Estimates for ideal, clean interfaces

compound & theory & work of separation [J/m²] \\
\hline
Al(111) with a LaTe(100) overlayer & estimated r2SCAN+rVV10 & 1.12 \\
I4/mmm NbGa3(101) on C2/m TaSb2(10-1) & estimated r2SCAN+rVV10 & 2.4 \\